Machine-learning estimates for known or invented materials.

melilite-type Y2Be2GeO7, temperature: 300 K
functional: ML-DFT (r2SCAN)
isotopically pure lattice thermal conductivity: 6 W/(m K)

Gd3Mg18Ni8Au4 in P3m1
functional: ML-DFT (r2SCAN)
estimated band gap: 0.0 eV

Sc15Ru8Pt8Sn (211) in F-43m
functional: ML-DFT (r2SCAN)
surface energy: 2.0 J/m²

Mn2Pd9Al (113) in P4/mmm
functional: ML-DFT (r2SCAN)
adsorption energy of OOH by r2SCAN: 3.0 eV